At the ML-r²SCAN level, W3Ag on top of amorphous Al2O3 (remark: a learned potential made the glass) shows a rigid work of separation of 1.3 J m⁻².

According to ML-r²SCAN, crystalline HfMoC2 on top of amorphous HfO2 (remark: a learned potential made the glass) has a rigid work of separation of 2.0 J m⁻².

At the ML-r²SCAN level, CdV on top of amorphous HfO2 (remark: a learned potential made the glass) shows a rigid work of separation of 0.9 J m⁻².

According to ML-r²SCAN, crystalline Tc on top of amorphous Al2O3, with 2 interfacial O atoms per nm² (remark: a learned potential made the glass) has a rigid work of separation of 1.7 J m⁻².

At the ML-r²SCAN level, ZrCd on top of amorphous HfO2, with 7 interfacial O atoms per nm² (remark: a learned potential made the glass) shows a rigid work of separation of 3.6 J m⁻².

At the ML-r²SCAN level, crystalline VWC2 on top of amorphous Al2O3, with 7 interfacial O atoms per nm² (remark: a learned potential made the glass) shows a rigid work of separation of 1.9 J m⁻².

At the ML-r²SCAN level, crystalline MoAlC2 on top of amorphous ZrO2 (remark: a learned potential made the glass) shows a rigid work of separation of 2.7 J m⁻².

At the ML-r²SCAN level, crystalline Mo3Be on top of amorphous HfO2, with 7 interfacial O atoms per nm² (remark: a learned potential made the glass) shows a rigid work of separation of 2.5 J m⁻².

At the ML-r²SCAN level, largely disordered Mg3Ba on amorphous ZrO2 (remark: a learned potential made the glass) shows a rigid work of separation of 2.6 J m⁻².

According to ML-r²SCAN, Mo3Cd on top of amorphous ZrO2 (remark: a learned potential made the glass) has a rigid work of separation of 1.3 J m⁻².

According to ML-r²SCAN, Hf3Sc on top of amorphous Al2O3 (remark: a learned potential made the glass) has a rigid work of separation of 4.1 J m⁻².

At the ML-r²SCAN level, crystalline Mo3TaC4 on amorphous Al2O3 with 4.5 O/nm² between them (remark: a learned potential made the glass) shows a rigid work of separation of 2.2 J m⁻².